Predictions of a model fitted to DFT for known or invented materials.

BrI$_{2}$Sc$_{2}$ in #12 by ML-HSE06 → estimated band gap E$_{g}$ 1.04 eV
Ag$_{2}$BiBr$_{6}$Cl$_{6}$Pb$_{2}$Sb in #8 by ML-HSE06 → estimated band gap E$_{g}$ 2.86 eV
AlTe in #164 by ML-HSE06 → estimated band gap E$_{g}$ 1.43 eV
Ba$_{2}$InLaTe$_{4}$ in #10 by ML-HSE06 → estimated band gap E$_{g}$ 0.37 eV
Al$_{4}$Ba$_{2}$Ge$_{4}$RbSr in #5 by ML-HSE06 → estimated band gap E$_{g}$ 0.00 eV
GaMo3N5 in P31m by ML-HSE06 → estimated band gap E$_{g}$ 0.00 eV
HfPd2Ge2 in I4/mmm by ML-HSE06 → estimated band gap E$_{g}$ 0.00 eV
Cl$_{2}$FrH in #71 by ML-HSE06 → estimated band gap E$_{g}$ 6.29 eV
ordered Sc$_{0.375}$In$_{0.25}$Ga$_{0.375}$N in #6 by ML-GW (G0W0@HSE06) → estimated band gap E$_{g}$ 3.11 eV
Ca$_{5}$In$_{2}$S$_{8}$ in #5 by ML-HSE06 → estimated band gap E$_{g}$ 3.13 eV
AsO$_{4}$PbRb in #11 by ML-HSE06 → estimated band gap E$_{g}$ 4.74 eV
Li$_{2}$O$_{7}$Si$_{2}$Zr in #11 by ML-HSE06 → estimated band gap E$_{g}$ 6.60 eV
C$_{4}$H$_{12}$N$_{6}$NiS$_{2}$ in #14 by ML-HSE06 → estimated band gap E$_{g}$ 3.83 eV
Al$_{15}$Ni$_{8}$O$_{32}$Pd in #166 by ML-HSE06 → estimated band gap E$_{g}$ 1.83 eV
Cu$_{7}$In$_{8}$NaTe$_{16}$ in #82 by ML-HSEsol → estimated band gap E$_{g}$ 1.04 eV
C$_{16}$H$_{20}$Cl$_{2}$CoMnN$_{6}$O$_{2}$ in #2 by ML-HSE06 → estimated band gap E$_{g}$ 3.45 eV